## C2H6NO4RbS2 (space group P2_1/c), neutral nitrogen vacancy (VN), N-rich
ML-DFT (r2SCAN) results
formation energy: 2.3 eV

## Ag2BeGeS4 (space group I-4), neutral S vacancy, S-rich
ML-DFT (r2SCAN) results
formation energy: 2.0 eV

## PtCoLiS4 (space group Imma), neutral sulfur vacancy (VS), S-rich
ML-DFT (r2SCAN) results
formation energy: 2.2 eV

## Ag4LiSb (space group Cmmm), neutral antimony vacancy (VSb), Sb-rich
ML-DFT (r2SCAN) results
formation energy: 1.1 eV